Estimates for ideal, clean interfaces

Task: estimate the estimated r2SCAN+rVV10 result for Ag(111) on SrF2(110) (fluorite structure) (remark: this method failed a lab check: a work of adhesion's change between two substrates).
Answer: ideal work of separation 0.4 J m⁻²

Task: estimate the estimated r2SCAN+rVV10 result for Fe3C (110)/TaAs (001).
Answer: ideal work of separation 4.34 J m⁻²

Task: estimate the estimated r2SCAN+rVV10 result for Si (110)/LiH (100).
Answer: ideal work of separation 0.43 J m⁻²

Task: estimate the estimated r2SCAN+rVV10 result for SrAg5 (0001)/TmIn3 (111).
Answer: ideal work of separation 1.8 J m⁻²

Q: What does estimated r2SCAN+rVV10 give for Nb2C (100)/BaHCl (001) (remark: this method failed a lab check: work of separation)?
A: The ideal work of separation is 0.75 J m⁻².

Q: What does estimated r2SCAN+rVV10 give for ScAl3 (100)/Au (111)?
A: The ideal work of separation is 2.99 J m⁻².

Task: estimate the estimated r2SCAN+rVV10 result for Nb2C (201)/Ti3AlC (100).
Answer: ideal work of separation 4.54 J m⁻²

Task: estimate the estimated r2SCAN+rVV10 result for CuAu(101) on IrO2(110) (rutile structure) (remark: this method has passed no lab check, and failed one on pairs that react).
Answer: ideal work of separation 1.93 J m⁻²